Estimated by a model fitted to DFT

surrogate HSE06 predicts that the nearest-neighbour pair of the F interstitial and substitutional Ag on the Si site in 3C-SiC (F-43m) (remark: shallow levels aren't counted) has a 0/-1 level, VBM-referenced of 1.06 eV.
ML-estimated HSE06 gives an O_Hf substitution paired with substitutional phosphorus on the hafnium sublattice in monoclinic HfO2 (remark: shallow levels aren't counted) a +1/0 level relative to the VBM of 3.03 eV.
ML-estimated HSE06 gives the Ba_Zr-W_Zr pair in monoclinic ZrO2 (remark: shallow levels aren't counted) a ε(+2/0) referenced to the valence band edge of 1.11 eV.
estimated HSE06 gives substitutional Ca on the Zr site adjacent to Zn occupying one Hf site in Hf0.5Zr0.5O2 in hafnia's polar orthorhombic form, with Hf and Zr in alternate (001) planes (remark: shallow levels aren't counted) a E(-2/-4) − E_VBM of 1.83 eV.
estimated HSE06 gives Ca occupying one Al site adjacent to the Cl_i defect in wurtzite AlN (remark: shallow levels aren't counted) a transition level for -1/-2 relative to the VBM of 3.73 eV.
ML-predicted HSE06 gives the Cu_i-Ni_i pair in β-Ga2O3 (remark: shallow levels aren't counted) a transition level above valence band (+1/-1) of 4.08 eV.
estimated HSE06 gives Si occupying one Sn site as a nearest neighbour of one Ge atom in place of a host Sn atom in rutile SnO2 (remark: shallow levels aren't counted) a transition level above valence band (+1/0) of 0.72 eV.
ML-estimated HSE06 gives the 1NN complex of a single Li atom replacing Ti with one Ni atom in an interstitial position in anatase TiO2 (remark: shallow levels aren't counted) a -2/-3 level relative to the VBM of 3.58 eV.
ML-predicted HSE06 predicts that the 1NN complex of Be on the Al sublattice with one Cr atom in an interstitial position in α-Al2O3 (R-3c) (remark: shallow levels aren't counted) has a 0/-1 thermodynamic level (from VBM) of 5.87 eV.
surrogate HSE06 gives the 1NN complex of interstitial H with substitutional Te on the O site in quartz-type GeO2 (remark: shallow levels aren't counted) a +2/+1 charge-state transition energy above the VBM of 1.07 eV.